Estimated by a model fitted to DFT

formula & system & functional & binding energy for all-neutral constituents [eV] \\
\hline
α-Al2O3 & Si substituting for Al immediately neighbouring one Fe atom in place of a host Al atom & surrogate HSE06 & 4.03 \\